Approximate values: calculated results with some random noise added.

For the energy of the highest-lying transition state in which the impurity atom moves of vacancy-assisted diffusion of substitutional S on O sites in wurtzite BeO (P6_3mc, neutral) (remark: At the highest saddle the closed shell isn't the lowest electronic state), approximate r2SCAN yields about 4.87 eV.
The E_seg (bulk → site) obtained with approximate HSE06 (VASP, unrelaxed, spin orbit: False) for Sb substituting for Si in atomic layer 2 of the interface between amorphous Co0.50Si0.50 and Si (site 4, coordinated by 1 Co and 4 Si, sample 2) is -0.93 eV.
Based on approximate HSE06, the E_bind (positive = bound) for neutral pair from neutral constituents for an interstitial H atom neighboring a substitutional La impurity at the Al site in alpha-Al2O3 is estimated at about 0.34 eV.
Within the approximate PBE0 approximation, the (2-/-) CTL above the VBM for a substitutional Zr impurity at the Al site neighboring a substitutional Hf impurity at the Al site in AlN (remark: at or just beyond a band edge in HSE06) takes the value about 6.18 eV.
Approximate r2SCAN | magnesium in tantalum at 850 K | grain boundary segregation free energy | -0.43 eV
Using approximate r2SCAN, we find that the 3D migration energy E_m (upper bound) for Ta migration by the interstitial mechanism in ZrO2 (P21/c, monoclinic, charge +5) (remark: The lowest form's or the saddle's largest moves, in the smaller cell and then in HSE06, add up to over 0.8 Å, so HSE06's value is less sure) is 2.7 eV.
